Rough figures, taken from calculations and perturbed at random.

Method: approximate r2SCAN+rVV10 with HSE06 band edges; property: valence band step from the top layer to the bottom layer; structure: a vertical InSe/WSi₂N₄ heterostructure of monolayers (remark: this method failed a lab check: barrier for holes); value: about 1.2 eV.
For the complex binding energy for B_Al (q = +1) + Si_Al (q = +1) → (B_Al-Si_Al) (q = +2) (positive if bound) of Si on the Al site complexed with B on the Al site in wurtzite AlN (P6₃mc, hexagonal), approximate PBE0 yields about -0.4 eV.
For Al0.4375Ga0.5625P/GaP on GaP(001), the valence band step from the second layer to the first layer expected from approximate HSE06 + SOC is about -0.33 eV.
For the unrelaxed work of adhesion of the interface between largely disordered Zr₃Y and a-ZrO₂, interfacial oxygen 2 nm⁻² (remark: a learned potential made the glass), approximate r²SCAN yields about 4.51 J m⁻².
The approximate r2SCAN+rVV10 with HSE06 band edges data give the valence band step from the substrate to the film for the Zn₂V₂O₇ (111)/HfSiO₄ (110) interface as 0.2 eV.
The value we adopt for the approximate r²SCAN lowest calculated energy vs. the NN pair (charge -1, separation 4.44 Å) of a vacancy on the S sublattice complexed with N on the S site in 2H-MoS₂ is 1.19 eV.
When the interface of In0.25Ga0.75As on GaAs(001) is treated with approximate HSE06, the conduction band step from GaAs to In₀.₂₅Ga₀.₇₅As is -0.16 eV.
For Ga_Ge or Ga_Si at the interface between Si and the Si₀.₇₅Ge₀.₂₅(001) substrate (incorporated dose: 1.66x10^14 at/cm2) (remark: the alloy is an ordered stand-in), the E(impurity at interface) − E(impurity in bulk Si) at the approximate r²SCAN level of theory is about -0.15 eV.
In the case of interstitial Pd (Pdᵢ) diffusion in hexagonal GaN (P6₃mc, hexagonal, wurtzite, neutral), the upper bound to the energy barrier for migration in three dimensions from approximate r²SCAN is about 1.44 eV.
